# A fitted model's guesses (not first-principles results)

Crystal; Space group; Case; Theory; Volumetric heat capacity at constant volume [MJ/(m³ K)]
InSiPS; P3m1; at 300 K; ML-r2SCAN+rVV10; 1.5
Sr4CaF10; I4/m; at 300 K; ML-DFT-r2SCAN; 2.4